Calculated results with some random noise added

ordered Hf₀.₅Zr₀.₅O₂ (Pc), Sc-vacancy pair (Sc_Hf–V_O), an ordered alloy by approximate HSE → transition level above valence band (-1/-2) 5.3 eV
ordered In₀.₅Ga₀.₅As (P4̄m2), diffusion of interstitial Zr, ordered zinc-blende, 2+ charge state by approximate r²SCAN → migration barrier (within the (0 0 1) plane) 0.96 eV
low quartz (SiO₂), Al-C pair (Al_Si–C_Si) by approximate HSE → binding energy (positive if they attract) (Al_Si(-1) + C_Si(0) → Al_Si–C_Si(-1)) 0.38 eV
monoclinic HfO2 (P21/c), Lu on Hf's site next to Si on Hf's site by approximate HSE (remark: the host may rearrange around Lu_Hf–Si_Hf(+1)) → binding energy (positive if they attract) (Lu_Hf(0) + Si_Hf(+1) → Lu_Hf–Si_Hf(+1)) 0.33 eV
cubic Y₂O₃ (Ia3̄), Hf-Hf pair (Hf_Y–Hf_Y) by approximate HSE → binding energy (positive if they attract) (Hf_Y(-1) + Hf_Y(0) → Hf_Y–Hf_Y(-1)) 0.18 eV
4H-SiC (P63mc), S on C's site next to vanadium (V, which isn't a vacancy) on Si's site by approximate HSE → transition level above valence band (+2/+1) 1.02 eV
monoclinic ZrO₂, Cl-Y pair (Cl_O–Y_Zr) by approximate HSE → transition level above valence band (0/-1) 5.3 eV
MgO, Sc-Ti pair (Sc_Mg–Ti_Mg) by approximate HSE → transition level above valence band (+1/0) 5.64 eV